Estimates, from a fitted model

Columns: ML-estimated polycrystalline Poisson's ratio; ML-estimated volume per atom [Å³]
Sr3Li8Mg6ZnSi7 = 0.19, 20.5
LaMg2AgTe4 = 0.31, 30.0
CoNbTi = 0.34, 14.95
Al6Ce = 0.23, 19.77
Cd0.25Zn0.75P2 = 0.27, 20.7
ReGa2 (P63/mmc) = 0.26, 15.86
MoBr6 = 0.26, 30.5
Zr2Al0.34Pb0.66C = 0.23, 17.74
F3Tl2 = 0.35, 19.80
O5Pr2 = 0.30, 13.57
In6Si = 0.42, 25.1
Nb0.762C0.6B1.4 = 0.20, 8.93
HLuO8Y4 = 0.29, 13.27
O9P2Rb2W = 0.25, 15.95
Ag2GeS3Se6Y4 = 0.29, 23.0
NiS7Si3 = 0.26, 20.6